Estimates, from a fitted model

For each compound: ML-estimated elastic constant c13 [GPa]; ML-estimated bulk modulus [GPa]; ML-estimated thermal conductivity [W/(m K)]; ML-estimated Debye temperature θ_D [kelvin]
ErAsO4: 94 144 9.2 440
VGe2: 58 135 10.2 492
Mg0.99Cu0.01O2H2 (P-3m1): 8.4 40.0 15.2 576
MgMo: 72 104 32.6 348
Y3Co29Ge4C10: 131 200 4.11 428
Cr2Te0.7Ti0.3O6: 145 199 8.7 647
Nb2PbS6 (R3m): 21.4 50 1.66 236